Estimated by a model fitted to DFT

With ML-HSE06, we obtain for Cd on Hf's site next to Mg on Hf's site in o-HfO2 in Pca21 a pair binding energy at total charge -4 of -0.53 eV. Calculations on a complex of boron substituting for carbon and tin replacing a carbon atom in 3C-SiC in F-43m with estimated HSE06 yield a binding energy (positive if they attract) (between neutral defects) of 1.05 eV.